zinc beryllium sulfide Zn$_3$BeS$_4$ (R3m)
functional: ML-r²SCAN+rVV10
shear modulus: 40.2 GPa

titanium oxide Ti$_3$O (C2/m)
functional: ML-DFT (r2SCAN)
shear modulus: 91 GPa

titanium telluride Ti$_2$Te$_3$ (P2$_1$/m)
functional: ML-r²SCAN+rVV10
shear modulus: 30.5 GPa

rhodium platinum germanide RhPtGe$_4$ (C2/c)
functional: ML-DFT-PBEsol
shear modulus: 42.2 GPa

KNb12C8O8 (P63/mmc)
functional: ML-DFT (r2SCAN)
shear modulus: 44.1 GPa

Hf2Mn2Si2C (C2/m)
functional: ML-DFT (r2SCAN)
shear modulus: 105 GPa

silver gallium oxide AgGa$_5$O$_8$ (P$\bar{4}$)
functional: ML-r²SCAN+rVV10
shear modulus: 31.5 GPa

HfYSn$_4$ intermetallic (Amm2)
functional: ML-DFT (r2SCAN)
shear modulus: 46.0 GPa